{"formula": "AgVF₃", "sg": "I4/mcm", "xc": "ML-PBEsol+U", "remark": "without LO-TO splitting", "maximum zone-center phonon frequency (no LO-TO splitting) [cm-1]": 488}
{"formula": "Ag₃La₆N₂", "sg": "P312", "xc": "ML-r2SCAN", "remark": "without LO-TO splitting", "maximum zone-center phonon frequency (no LO-TO splitting) [cm-1]": 350}
{"formula": "In₂K₃Cl₅", "sg": "P1̄", "xc": "ML-r2SCAN+rVV10", "remark": "without LO-TO splitting", "maximum zone-center phonon frequency (no LO-TO splitting) [cm-1]": 207}
{"formula": "Ba₂OTe", "sg": "P4/nmm", "xc": "ML-r2SCAN+rVV10", "remark": "without LO-TO splitting", "maximum zone-center phonon frequency (no LO-TO splitting) [cm-1]": 375}
{"formula": "ScGa₂Si₂AgHgSe₄", "sg": "P1̄", "xc": "ML-HSE06", "remark": "without LO-TO splitting", "maximum zone-center phonon frequency (no LO-TO splitting) [cm-1]": 457}
{"formula": "Ag₂YK₃Br₈", "sg": "C2", "xc": "ML-r2SCAN+rVV10", "remark": "without LO-TO splitting", "maximum zone-center phonon frequency (no LO-TO splitting) [cm-1]": 195}
{"formula": "HfNa₂F₆", "sg": "P2₁/c", "xc": "ML-PBE0", "remark": "without LO-TO splitting", "maximum zone-center phonon frequency (no LO-TO splitting) [cm-1]": 582}
{"formula": "BeBaO2", "sg": "R-3m", "xc": "ML-r2SCAN", "remark": "without LO-TO splitting", "maximum zone-center phonon frequency (no LO-TO splitting) [cm-1]": 1073}
{"formula": "Sn₈Cu₉", "sg": "I2₁3", "xc": "ML-r2SCAN", "remark": "without LO-TO splitting", "maximum zone-center phonon frequency (no LO-TO splitting) [cm-1]": 208}
{"formula": "MgCd3S4", "sg": "I-42m", "xc": "ML-r2SCAN+rVV10", "remark": "without LO-TO splitting", "maximum zone-center phonon frequency (no LO-TO splitting) [cm-1]": 339}
{"formula": "KLi2BO3", "sg": "Pmmn", "xc": "ML-r2SCAN", "remark": "without LO-TO splitting", "maximum zone-center phonon frequency (no LO-TO splitting) [cm-1]": 1312}
{"formula": "Al₂GeTe", "sg": "Cmc2₁", "xc": "ML-r2SCAN+rVV10", "remark": "without LO-TO splitting", "maximum zone-center phonon frequency (no LO-TO splitting) [cm-1]": 397}
{"formula": "Sn₂Ti₃F₁₆", "sg": "Cc", "xc": "ML-r2SCAN", "remark": "without LO-TO splitting", "maximum zone-center phonon frequency (no LO-TO splitting) [cm-1]": 699}
{"formula": "Ag₄RaTe₃", "sg": "I4/mmm", "xc": "ML-r2SCAN+rVV10", "remark": "without LO-TO splitting", "maximum zone-center phonon frequency (no LO-TO splitting) [cm-1]": 133}
{"formula": "Hf₄As₄Ir₃Ru", "sg": "P321", "xc": "ML-r2SCAN", "remark": "without LO-TO splitting", "maximum zone-center phonon frequency (no LO-TO splitting) [cm-1]": 246}
{"formula": "Tl3SiAtPt2O7", "sg": "P1", "xc": "ML-r2SCAN+rVV10", "remark": "without LO-TO splitting", "maximum zone-center phonon frequency (no LO-TO splitting) [cm-1]": 919}
{"formula": "FeSi₄Te₃Se", "sg": "Cm", "xc": "ML-r2SCAN+rVV10", "remark": "without LO-TO splitting", "maximum zone-center phonon frequency (no LO-TO splitting) [cm-1]": 456}
{"formula": "Ti₁₂Na₂O₂₅", "sg": "P1", "xc": "ML-HSE06", "remark": "without LO-TO splitting", "maximum zone-center phonon frequency (no LO-TO splitting) [cm-1]": 961}
{"formula": "C4H6NLiTe6", "sg": "P-1", "xc": "ML-r2SCAN+rVV10", "remark": "without LO-TO splitting", "maximum zone-center phonon frequency (no LO-TO splitting) [cm-1]": 3220}
{"formula": "Ag2ZnSiSe4", "sg": "I-4", "xc": "ML-r2SCAN", "remark": "without LO-TO splitting", "maximum zone-center phonon frequency (no LO-TO splitting) [cm-1]": 395}
{"formula": "Ge₃Se₄", "sg": "P3", "xc": "ML-r2SCAN+rVV10", "remark": "without LO-TO splitting", "maximum zone-center phonon frequency (no LO-TO splitting) [cm-1]": 279}
{"formula": "Li2Sr2Ca2Ge2S4Se3", "sg": "Cm", "xc": "ML-r2SCAN+rVV10", "remark": "without LO-TO splitting", "maximum zone-center phonon frequency (no LO-TO splitting) [cm-1]": 395}
{"formula": "CdMg₂S₃", "sg": "Cc", "xc": "ML-r2SCAN", "remark": "without LO-TO splitting", "maximum zone-center phonon frequency (no LO-TO splitting) [cm-1]": 352}
{"formula": "CoCuS₂O₈", "sg": "P1̄", "xc": "ML-r2SCAN", "remark": "without LO-TO splitting", "maximum zone-center phonon frequency (no LO-TO splitting) [cm-1]": 1230}
{"formula": "FeGa₂Al₂LuO₉", "sg": "P1", "xc": "ML-r2SCAN+U", "remark": "without LO-TO splitting", "maximum zone-center phonon frequency (no LO-TO splitting) [cm-1]": 752}
{"formula": "Sn₄Mn₃Li₈O₁₅", "sg": "C2/m", "xc": "ML-r2SCAN+U", "remark": "without LO-TO splitting", "maximum zone-center phonon frequency (no LO-TO splitting) [cm-1]": 650}
{"formula": "Au₂Pd₉Mo", "sg": "P4/mmm", "xc": "ML-r2SCAN", "remark": "without LO-TO splitting", "maximum zone-center phonon frequency (no LO-TO splitting) [cm-1]": 232}
{"formula": "RbSb", "sg": "P2₁2₁2₁", "xc": "ML-r2SCAN", "remark": "without LO-TO splitting", "maximum zone-center phonon frequency (no LO-TO splitting) [cm-1]": 157}
{"formula": "SnNa₃Te₃", "sg": "P2₁/c", "xc": "ML-r2SCANh", "remark": "without LO-TO splitting", "maximum zone-center phonon frequency (no LO-TO splitting) [cm-1]": 227}
{"formula": "K2ThZn3In2N6O24", "sg": "P-1", "xc": "ML-r2SCAN", "remark": "without LO-TO splitting", "maximum zone-center phonon frequency (no LO-TO splitting) [cm-1]": 1425}
{"formula": "MgSiO3", "sg": "Pbca", "xc": "ML-HSE06", "remark": "without LO-TO splitting", "maximum zone-center phonon frequency (no LO-TO splitting) [cm-1]": 1141}
{"formula": "Ga₂Zn₄SrP₂O₁₃", "sg": "P1̄", "xc": "ML-r2SCAN", "remark": "without LO-TO splitting", "maximum zone-center phonon frequency (no LO-TO splitting) [cm-1]": 1057}